Estimates, from a fitted model

Columns: ML-estimated band gap [eV]; ML-estimated Young's modulus [GPa]; ML-estimated volume per atom V₀ [Å³]; ML-estimated formation enthalpy [eV atom⁻¹]
rhombohedral TlPtF6 (R-3) = 2.7 29.2 14.66 -1.68
Ag0.257Al0.2016Cu0.766In0.8064Te1.969 = 1.1 49.7 29.7 -0.34
K2MgSn2Se6 = 2.0 27.1 30.1 -0.93
K2CdSnTe4 = 1.3 24.1 33.9 -0.72
monoclinic In0.2Sb1.8PS2 (C2/m) = 1.4 36.3 24.9 -0.23
Ba3CoAgS6 = 1.4 62 24.9 -1.49
BeAg2GeTe4 = 1.0 47.5 27.8 -0.17
Si0.6Zr0.4O2 = 7.0 229 11.75 -3.44
C0.97N0.03 = 2.6 311 8.40 0.03
InSnAsTe = 0.19 48.2 28.6 -0.26
Ag2NiSiS4 = 1.6 51 19.46 -0.48
Pr0.99Dy0.01Br3 = 4.7 35.3 29.7 -2.32
Ba0.11Cd0.89S = 2.5 48.2 25.2 -0.92
V2Ta2TcO12 = 1.8 100 15.34 -2.49
Pt0.1005Pd0.5695Se2 = 0.75 53 21.7 -0.24
TeRuS = 0.8 239 18.13 -0.53
Li2ZnSn0.9Ge0.1Se4 = 1.9 40.9 24.4 -0.91
NaMgVS4 = 1.7 35.2 22.3 -1.16
Mg0.7Ni0.3CuP2O7 = 3.0 136 10.87 -2.29
CoS3 = 1.2 173 15.52 -0.44
La0.8Nd0.2H2.9 = 2.0 105 11.48 -0.62
Ba3.85Sr0.15Ga5CuSe12 = 1.9 51 27.8 -1.35
AgCu2PSe4 = 1.4 57 21.6 -0.20
CdSi2Ag4Te6 = 1.2 34.7 28.6 -0.21
RbPS2 = 2.8 17.4 28.5 -0.80
Ge0.99Co0.01O2 = 4.5 167 11.37 -1.94
Gd3MoO6Cl3 = 3.1 110 15.38 -3.00
K3MgH5 = 4.6 33.3 18.24 -0.32
La11Re4O24 (I41) = 1.1 147 14.95 -3.17
TbTl6Se10 = 1.0 29.9 28.4 -0.49
Rb2.79Na0.21As = 0.72 15.0 40.9 -0.45
PdS1.9O0.1 (Pbca) = 0.9 61 19.07 -0.27